crystal & symmetry & case & method & remark & result \\
\hline
Bi2Te2S & R-3m, No. 166 & Pb replacing Bi (Pb_Bi) & ML-DD-RSH-CAM & further charges may be stable & acceptor ionization energy (0/-) 0.00 eV \\
ordered TiGe0.125Si0.875 & P-1, No. 2 & - & ML-r2SCAN, quasi-harmonic to first order & - & mean linear thermal expansion coefficient at 300 K from r2SCAN 8.3 ppm/°C \\
ZnSiP2 & I-42d, No. 122 & - & ML-DFT (r2SCAN) & - & average linear thermal expansivity at T = 300 K 5.3 ppm/°C \\
amorphous Al0.62Si0.38O0.845N0.563 & - & - & ML-r2SCAN+rVV10 & a learned potential made the glass & formation energy E_f -2.30 eV per atom \\
BaPbS4 & C2, No. 5 & - & ML-DFT (r2SCAN) & - & B_0 30.6 GPa \\
SrYF5 & C2/c, No. 15 & - & ML-GW (G₀W₀@r2SCAN) & - & estimated bandgap 11.26 eV \\
Fr3LaNb2O8 & P-3m1, No. 164 & (01-12)-oriented surface, from the bulk band edges & ML-hybrid DFT (HSE06) & - & ionization energy 6.58 eV \\
film of tetragonal AcOBr (001) on monoclinic SrBi2O4 (100) & - & - & ML-r2SCAN+rVV10 with HSE06 band edges & - & hole barrier from AcOBr into SrBi2O4 -1.97 eV \\
interface of InAlAs (68.75% In) with InAlAs (6.25% In), pseudomorphic on GaAs(001) & - & - & ML-HSE06 with spin–orbit coupling & this method failed a lab check & hole barrier from In0.6875Al0.3125As into In0.0625Al0.9375As 0.56 eV \\
V16Se15Cl & Cm, No. 8 & - & ML-hybrid DFT (HSE06) & - & estimated bandgap 1.13 eV \\
C4H8Mn2N8O10 & P-1, No. 2 & - & ML-hybrid DFT (HSE06) & - & estimated bandgap 2.43 eV \\
CaLaAl3O7 & P21, No. 4 & - & ML-DFT (r2SCAN) & - & ion-clamped dielectric constant (r²SCAN) 3.10 \\
NbNi3/α-Ga2O3 (0001) stack & - & - & ML-DFT (r2SCAN) & - & energy per unit interface area 0.84 J/m^2 \\
PbTiO3/AgNbO3 on KTaO3(001) & - & - & an ML model of a dielectric-dependent hybrid with spin–orbit coupling & this method failed a lab check & hole barrier from PbTiO3 into AgNbO3 0.29 eV \\
SrHf0.5Sn0.5O3/PbZrO3 on SrTiO3(001) & - & - & an ML model of a dielectric-dependent hybrid with spin–orbit coupling & this method failed a lab check & hole barrier from SrHf0.5Sn0.5O3 into PbZrO3 -1.52 eV \\
Cs8Ba12Cu2Ag3Bi5 & C2/c, No. 15 & - & ML-DFT (PBEsol) & - & shear modulus 6.3 GPa \\